# ML estimates for possibly hypothetical materials (not calculations)

With ML-r2SCAN+rVV10, we obtain for F-43m CdS(110) on P2/c InNbO4(010) (remark: this method failed a lab check) a separation work of 0.7 J/m^2.

With ML-r2SCAN+rVV10 with HSE06 band edges, we obtain for monolayer GeS/Mg (10-10) (remark: this method failed a lab check) an electron barrier height of 0.6 eV.

Calculations on the Cc Cu2SiS3 (010)/Fm-3m BaTe (100) heterojunction with ML-r2SCAN+rVV10 with HSE06 band edges yield a barrier height for holes going from the film to the substrate of -0.2 eV.

Calculations on the rubidium sodium aluminum fluoride Rb2NaAl3F12 [I4/m, no. 87] with ML-r²SCAN yield an estimated VBM–CBM gap of 7.7 eV.

With ML-r2SCAN with HSE06 band edges, we obtain for a V3Pd contact on InP (110) (remark: this method failed a lab check) an electron barrier height of 0.3 eV.

Calculations on the iron palladium selenide FePdSe [P4/nmm, no. 129] with ML-HSE yield an estimated VBM–CBM gap of 0.0 eV.

With ML-r²SCAN, we obtain for the crystalline Pb3Ti–amorphous ZrO2 interface (remark: a learned potential made the glass; this method failed a lab check) an eWF of 3.9 eV.

Calculations on Ti4SiPd2Sb [P-6m2] with ML-r²SCAN yield a formation energy per atom of -0.6 eV atom⁻¹.

With ML-r²SCAN, we obtain for the (211) surface of Ba2Nb2O7 [Fd-3m] an ionization potential (IP) of 4.8 eV.

Calculations on a (110)-oriented surface of silver copper antimonide AgCuSb3 [I4mm, no. 107] with ML-r²SCAN yield a γ_surf of 0.4 J/m^2.

Calculations on In0.0625Ga0.9375As/Zn0.8125Cd0.0625Mg0.125Se on GaAs(001) with ML-HSE06+SOC (remark: this method failed a lab check) yield a barrier height for electrons going from the first layer to the second layer of 0.1 eV.

With ML-r²SCAN, we obtain for a-Ni–Zr–P (67 at.% Ni, 6 at.% Zr and 27 at.% P) (remark: a learned potential made the glass) a formation energy E_f of -0.5 eV atom⁻¹.